Estimates for ideal, clean interfaces

[surrogate r2SCAN+rVV10] cubic Pt (100) covered by tetragonal NbP (001): work per unit area to separate the interface into two free surfaces = 5.46 J/m²
[surrogate r2SCAN+rVV10] hexagonal Pm (0001) covered by orthorhombic RuB2 (001): work per unit area to separate the interface into two free surfaces = 3.54 J/m²
[surrogate r2SCAN+rVV10] K (110)/B-terminated aluminium diboride-structured MgB2 (0001) (remark: this method has passed no lab check, and failed one on pairs that react): reversible work per unit area to separate the interface into two free surfaces = 1.73 J/m²
[surrogate r2SCAN+rVV10] cubic Pd (100) covered by hexagonal PdTe (0001): work per unit area to separate the interface into two free surfaces = 2.63 J/m²
[surrogate r2SCAN+rVV10] orthorhombic Sr2Ta2O7 (010) covered by cubic RbGeI3 (100): work per unit area to separate the interface into two free surfaces = 0.38 J/m²
[surrogate r2SCAN+rVV10] orthorhombic MgGeN2 (010) covered by hexagonal Ta2AlC (0001) (remark: this method failed a lab check: work of separation): work per unit area to separate the interface into two free surfaces = 3.37 J/m²
[surrogate r2SCAN+rVV10] cubic CdO (100) covered by cubic RhSi (100) (remark: this method failed a lab check: work of separation): work per unit area to separate the interface into two free surfaces = 2.13 J/m²
[surrogate r2SCAN+rVV10] orthorhombic Cr3C (010) covered by hexagonal NbGe2 (10-10): work per unit area to separate the interface into two free surfaces = 4.53 J/m²
[surrogate r2SCAN+rVV10] R-3m B6O(01-12) on Fd-3m La2Sn2O7(100): work per unit area to separate the interface into two free surfaces = 1.91 J/m²
[surrogate r2SCAN+rVV10] cubic PbF2 (110) covered by tetragonal InGaP2 (100) [zincblende (110)]: work per unit area to separate the interface into two free surfaces = 0.95 J/m²
[surrogate r2SCAN+rVV10] Be (0001)/FeB-structured HfSi (210) (remark: this method has passed no lab check, and failed one on pairs that react): reversible work per unit area to separate the interface into two free surfaces = 2.8 J/m²
[surrogate r2SCAN+rVV10] Cmc21 Rb2Se3(110) on R-3m KHoS2(0001): work per unit area to separate the interface into two free surfaces = 0.5 J/m²
[surrogate r2SCAN+rVV10] Nb (110)/GeO2 (110) (rutile type) (remark: this method failed a lab check: a work of adhesion's change between two substrates): reversible work per unit area to separate the interface into two free surfaces = 2.41 J/m²
[surrogate r2SCAN+rVV10] cubic AuZn (100) covered by cubic CoSi (100): work per unit area to separate the interface into two free surfaces = 2.96 J/m²
[surrogate r2SCAN+rVV10] tetragonal CoGa3 (001) covered by orthorhombic FeAl3Si2 (100): work per unit area to separate the interface into two free surfaces = 2.73 J/m²
[surrogate r2SCAN+rVV10] P-421c Pd4S(100) on Fm-3m Pt(100): work per unit area to separate the interface into two free surfaces = 3.7 J/m²
[surrogate r2SCAN+rVV10] Fm-3m YSb(100) on Imma Zn2SnO4(001) [spinel (100)] (remark: this method failed a lab check: work of separation): work per unit area to separate the interface into two free surfaces = 1.49 J/m²
[surrogate r2SCAN+rVV10] orthorhombic PdSi (111) covered by orthorhombic NiSi (011): work per unit area to separate the interface into two free surfaces = 2.45 J/m²
[surrogate r2SCAN+rVV10] cubic AuZn (110) covered by cubic Ta (100): work per unit area to separate the interface into two free surfaces = 3.54 J/m²
[surrogate r2SCAN+rVV10] Pnnm Pd2B(010) on I41/amd HfSiO4(110) (remark: this method failed a lab check: work of separation): work per unit area to separate the interface into two free surfaces = 1.11 J/m²
[surrogate r2SCAN+rVV10] P42/mnm TiO2(101) on R-3m KYS2(10-14): work per unit area to separate the interface into two free surfaces = 0.75 J/m²
[surrogate r2SCAN+rVV10] P63/mmc NbSe2(0001) on Pnma AlO2H(100) (remark: this method failed a lab check: work of separation): work per unit area to separate the interface into two free surfaces = 0.24 J/m²
[surrogate r2SCAN+rVV10] La (001)/rock salt-structured HfC (110) (remark: this method has passed no lab check, and failed one on pairs that react): reversible work per unit area to separate the interface into two free surfaces = 3.62 J/m²
[surrogate r2SCAN+rVV10] hexagonal Ti (0001) covered by rhombohedral Ni3C (01-12): work per unit area to separate the interface into two free surfaces = 5.25 J/m²